Surrogate-model predictions for possibly hypothetical materials (not first-principles results)

| compound | space group | case | method | remark | result |
|---|---|---|---|---|---|
| Ba3GeO | Pnma | - | ML-r²SCAN+rVV10 | - | bulk modulus K 41.3 GPa |
| Ca₆PdGe₂ (calcium palladium germanide) | P6̄2m | - | ML-DFT (r2SCAN) | - | bulk modulus K 39.1 GPa |
| CaMgSe₂ (calcium magnesium selenide) | R3m | (101̄0) facet, from the bulk band edges | ML-hybrid DFT (HSE06) | - | VBM depth below vacuum 5.69 eV |
| β-Al1.5In0.5O3/β-Ga2O3 on β-Al1.5In0.25Ga0.25O3(−201) | - | - | an ML model of a dielectric-dependent hybrid + spin-orbit coupling | this method failed a lab check | valence band lineup (first layer measured from the second layer) 0.00 eV |
| Zr2CoRh5 | P4/mmm | (110) surface | ML-DFT (r2SCAN) | - | surface formation energy 2.40 J m-2 |
| Lu₂Co₆Sb₃AsO₆ | P2₁ | - | ML-r²SCAN+rVV10 | - | predicted band gap E_g 0.00 eV |
| K2Nb3SbO11 | R-3c | Ti on Nb's site, in the growth that favours it most | ML-r²SCAN with HSE06 band edges | further charges may be stable | formation energy ΔE_f with the Fermi level at the center of the bandgap 0.19 eV |
| NaOsH₂Br₈ | C2/m | - | ML-r²SCAN+rVV10 | - | electron band mass 2.8 m_e |
| Y₆CoTe₅ (yttrium cobalt telluride) | C2/m | (101) facet | ML-DFT (r2SCAN) | - | electron work function 3.24 eV |
| amorphous silicon tantalum strontium oxide (Ta/(Si+Ta+Sr) = 0.32, Sr/(Si+Ta+Sr) = 0.08) | - | - | an ML model of a learned potential | - | ρ 4.03 g/cm³ |
| Zn₀.₁₂₅Cd₀.₆₂₅Mg₀.₂₅Te/InₓAl₁₋ₓSb (x = 0.75) heterojunction on a (001) CdTe substrate | - | - | ML-HSE06 + spin-orbit coupling | this method failed a lab check | conduction band lineup (second layer measured from the first layer) -0.40 eV |
| CdMg₂Te₃ (cadmium magnesium telluride) | Fdd2 | Cd/Mg site exchange, charge: 0 | ML-DFT (r2SCAN) | - | formation energy of a close antisite pair 0.01 eV |
| RhVO₄ (rhodium vanadium oxide) | P2₁/c | vanadium self-interstitial | ML-r²SCAN with HSE06 band edges | further charges may be stable | charge-state transition level (0/+) referenced to the VBM 1.43 eV |
| TiAl₃(112) (I4/mmm) on AgCoO₂(0001) (P6₃/mmc) | - | - | ML-r²SCAN+rVV10 with HSE06 band edges | this method failed a lab check | φ_Bn 1.51 eV |
| amorphous Si72Al17Ni11 oxide | - | - | ML-r²SCAN+rVV10 | a learned potential made the glass | per-atom formation energy -2.91 eV atom⁻¹ |
| amorphous Ti0.6Al0.4O1.1N0.47 on GaN | - | - | ML-r²SCAN with hybrid band edges | a learned potential made the glass; this method failed a lab check | conduction band offset (CBO, barrier for electrons) 0.53 eV |
| a-AlYSiHfON (19.6 at.% Al, 9.2 at.% Y, 6 at.% Si, 5.2 at.% Hf, 48.6 at.% O and 11.4 at.% N) | - | - | ML-r²SCAN with HSE06's shift | a learned potential made the glass; this method failed a lab check | predicted optical band gap E_g from the Tauc plot 4.71 eV |
| Ti₂Fe₂O₇ (titanium iron oxide) | P2₁/c | - | ML-DFT (r2SCAN) | - | ion-clamped dielectric constant 5.41 |
| crystalline NbAlN2 on amorphous SiO2 | - | - | ML-DFT (r2SCAN) | a learned potential made the glass; this method failed a lab check | effective work function (EWF) 3.97 eV |
| MgZn7Te8 | C2/m | - | ML-r²SCAN+rVV10 | without LO-TO splitting | highest Γ-point phonon frequency 259 cm-1 |
| ordered Cs₂Te₀.₈Se₀.₂(310) | I4/m | from the bulk band edges | ML-hybrid DFT (HSE06) | - | VBM depth below vacuum 3.49 eV |
| CaY14TiON15 | P4mm | - | ML-r²SCAN+rVV10 | - | G 124 GPa |
| CaScNi₂Ge₂ (calcium scandium nickel germanide) | P2/c | - | ML-DFT (r2SCAN) | - | predicted band gap E_g 0.00 eV |
| intermetallic ScRe₂(112̄4) | P6₃/mmc | - | ML-DFT (r2SCAN) | - | electron work function 3.90 eV |